1. zinc aluminum sulfide (Zn3Al2S6) (space group #146): ML-r2SCAN maximum thickness-mode electromechanical coupling coefficient k_t² 0.45 %